Estimates for ideal, clean interfaces

| Crystal | Theory | Remark | Result |
|---|---|---|---|
| Cd(0001) on TiSi(210) (FeB structure) | ML-r2SCAN+rVV10 | this method has passed no lab check, and failed one on pairs that react | ideal work of separation (W_sep) 1.39 J/m^2 |
| Pnma BaH2(001) on Fd-3m Ge(111) | ML-r2SCAN+rVV10 | - | separation work 1.34 J/m^2 |